Surrogate-model predictions for possibly hypothetical materials.

Task: estimate the ML-r2SCAN result for ZrTeO5 [C2/c].
Answer: bulk modulus divided by modulus of rigidity 1.92

Q: What does ML-r2SCAN give for AuPdRh [Pnma]?
A: The bulk modulus divided by modulus of rigidity is 3.46.

Q: What does ML-r2SCAN give for SnRh2Mg [I4/mmm]?
A: The bulk modulus divided by modulus of rigidity is 2.10.

Q: What does ML-r2SCAN give for Mg2PrB2N [I4/mmm]?
A: The bulk modulus divided by modulus of rigidity is 1.37.

Q: What does ML-r2SCAN give for RuY2Ca2 [P6_3]?
A: The bulk modulus divided by modulus of rigidity is 2.03.

Q: What does ML-r2SCAN give for GaZn3La8 [I4/mcm]?
A: The bulk modulus divided by modulus of rigidity is 2.41.

Task: estimate the ML-r2SCAN result for Mg6CuMn2 [P6/mmm].
Answer: bulk modulus divided by modulus of rigidity 1.54

Task: estimate the ML-r2SCAN+U result for Mn4Dy8Sr5S21 [I4/m].
Answer: bulk modulus divided by modulus of rigidity 2.00

Task: estimate the ML-r2SCAN result for Au6Cu3ZrGd2 [I4/mmm].
Answer: bulk modulus divided by modulus of rigidity 4.31

Task: estimate the ML-r2SCAN result for ordered K3Rb0.5Na0.5NpUO9 [P2_1].
Answer: bulk modulus divided by modulus of rigidity 1.92

Q: What does ML-r2SCAN give for AlHP4O12 [P-1]?
A: The bulk modulus divided by modulus of rigidity is 1.148.

Task: estimate the ML-r2SCAN+rVV10 result for ordered YTe0.8Se0.2 [I4/mmm].
Answer: bulk modulus divided by modulus of rigidity 2.19

Task: estimate the ML-r2SCAN result for Zr2TiFe3 [R-3m].
Answer: bulk modulus divided by modulus of rigidity 1.88

Q: What does ML-r2SCAN give for FNi2Ge2 [P4/nmm]?
A: The bulk modulus divided by modulus of rigidity is 3.55.

Task: estimate the ML-r2SCAN result for AuCo2Ti [P4/mmm].
Answer: bulk modulus divided by modulus of rigidity 1.70

Q: What does ML-r2SCAN+U give for UNaBr6 [C2]?
A: The bulk modulus divided by modulus of rigidity is 2.05.

Q: What does ML-r2SCAN give for HgGe [R-3m]?
A: The bulk modulus divided by modulus of rigidity is 3.12.

Q: What does ML-r2SCAN give for GaNbTi3Ge7 [C2]?
A: The bulk modulus divided by modulus of rigidity is 1.33.

Task: estimate the ML-r2SCAN result for Mo3Fe2In2 [C2/m].
Answer: bulk modulus divided by modulus of rigidity 2.47

Task: estimate the ML-r2SCAN result for Ac5NS4 [R-3m].
Answer: bulk modulus divided by modulus of rigidity 1.99

Q: What does ML-r2SCAN+U give for Sr9Mn6Ge12MoO45 [P2_1]?
A: The bulk modulus divided by modulus of rigidity is 2.05.

Task: estimate the ML-r2SCAN result for Al5La4Ge2 [Pmmn].
Answer: bulk modulus divided by modulus of rigidity 1.46

Task: estimate the ML-r2SCAN+rVV10 result for TiLa3As5 [P6_3/mcm].
Answer: bulk modulus divided by modulus of rigidity 1.76

Q: What does ML-r2SCAN give for GdTa2CoO8 [Fdd2]?
A: The bulk modulus divided by modulus of rigidity is 2.07.